In place of calculations or measurements, all entries below give a machine-learned model's estimate of what the named method would yield. Some random noise has been added.

Modelling a defect pair in SiGe with a single Si vacancy next to Y substituting for Si with surrogate HSE06, one finds that the pair dissociation energy (energy needed to split the neutral pair into isolated neutral defects) is about 2.8 eV.
Evaluating the pair binding energy for the C vacancy adjacent to substitutional As on the Si site in 3C-SiC (remark: all defects neutral) with surrogate HSE06 gives 1.92 eV.
The relaxed work of separation obtained with surrogate r2SCAN for the Cu(111)/SnO2(101) (rutile structure) interface after the addition of Mn impurities at 1.4e15 cm⁻² (remark: not checked against measurements) is 3.0 J/m².
We consider the C interstitial at the boundary between Si(110) and a film of YB12 (remark: an idealized interface), for which the surrogate r2SCAN segregation energy (final minus initial energy as the dopant leaves the semiconductor interior for the best interface site) is -2.0 eV.
Checked the surrogate r2SCAN segregation energy (negative when the best interface site is more stable than a site inside the semiconductor) for one vanadium atom in an interstitial position at the boundary between Si(001) and a film of amorphous Zr0.9Y0.1O1.95 (remark: an idealized interface; a learned potential made the glass) and got about -0.20 eV.
The surrogate HSE06 data give the capture energy (drop in energy on adding one neutral interstitial to the neutral cluster) for silicon containing a single Cu interstitial attached to the SbV cluster as 3.6 eV.
Note that the surrogate r2SCAN segregation energy (final minus initial energy as the dopant leaves the semiconductor interior for the best interface site) for ScIr on Si(111) with the P_Si substitutional defect at the interface (remark: an idealized interface) is about -0.65 eV.
Surrogate r2SCAN predicts the interface segregation energy (lowest-energy interface site minus semiconductor bulk site) for the ScAs (rock salt)/Si(001) interface with an interstitial Sc atom (remark: an idealized interface) to be about -2.14 eV.
The surrogate HSE06 value of the binding energy (drop in energy from two distant neutral defects to one neutral pair) for the Al_i defect paired with As at a site normally held by Ge at nearest-neighbour distance in rutile GeO2 is 0.69 eV.
The surrogate r2SCAN result for the work of separation (relaxed separated slabs minus the joined interface, per unit area, with the impurity on its preferred side) of the Ag(001)/Nb2O5(111) (B-type pentoxide structure) junction incorporating 6.0 atoms of Zr per square nanometre (remark: not checked against measurements) is 1.17 J/m2.
With the surrogate r2SCAN functional, the relaxed adhesion energy (work per area to split the interface, minimized over which surface keeps the impurity) for an overlayer of Au(001) on β-YF3-type YF3(111) with 11.8 atoms of Cl per square nanometre at the buried interface (remark: not checked against measurements) works out to 0.1 J/m2.
The entry for one Ru atom in an interstitial position at the interface that Si(001) forms with TaAl3 (relaxed from COD 4312726) (remark: an idealized interface) records the surrogate r2SCAN solute segregation energy (energy with the dopant at its preferred interface site less that with it in the semiconductor) as -2.33 eV.
The entry for substitutional Zn on the Si site at the boundary between Si(110) and a film of Sb (remark: an idealized interface) records the surrogate r2SCAN segregation energy (best interface site versus semiconductor bulk, negative values favour pile-up) as -1.0 eV.
For B at a site normally held by Si at the boundary between Si(001) and a film of Eu (bcc) (remark: an idealized interface), the segregation energy per dopant atom expected from surrogate r2SCAN is about -0.7 eV.
Within surrogate r2SCAN, the bulk-to-interface segregation energy for the TaGe2 (CrSi2 type)/Si(001) heterointerface hosting Se occupying one Si site (remark: an idealized interface) comes to -1.48 eV.
When the interface between Nb(110) and scheelite-type LiYF4(101) containing an amount of Al equivalent to 0.92 ML (remark: not checked against measurements) is treated with surrogate r2SCAN, the work of adhesion (energy per area to part the interface into relaxed surfaces, leaving the impurity where the energy is lower) is 0.6 J/m2.
We report the surrogate r2SCAN interface segregation energy for one Bi atom in place of a host Si atom at the interface that Si(001) forms with amorphous Ta0.9Nb0.1O2.5 (remark: an idealized interface; a learned potential made the glass) as about -0.7 eV.
